Output of a DFT surrogate for materials that may not exist (not first-principles results)

[ML-r2SCAN and PBEsol+U] Y2AlRhS6 (P21, No. 4): optical permittivity ε_opt = 9.4
[ML-r2SCAN and HSE06] Mg2ScY3S8 (R-3m, No. 166): optical permittivity ε_opt = 4.90
[ML-r2SCAN meta-GGA] CsLi3(NH2)4 (I-4, No. 82): optical permittivity ε_opt = 2.67
[ML-HSE06 hybrid DFT] AgScZr2Te6 (P312, No. 149): optical permittivity ε_opt = 13.3
[ML-HSE06 hybrid DFT] Ac2W2O7 (I41/a, No. 88): optical permittivity ε_opt = 5.92
[ML-r2SCAN meta-GGA] PbHClF2 (P21/m): high-frequency dielectric constant ε∞ (r2SCAN) = 3.48
[ML-r2SCAN meta-GGA] YIn(SbO4)2 (Pmn21, No. 31): high-frequency dielectric constant ε∞ (r2SCAN) = 4.16
[ML-r2SCAN and r2SCAN+rVV10] CsCu2PS4 (Pmn21, No. 31): optical permittivity ε_opt = 5.59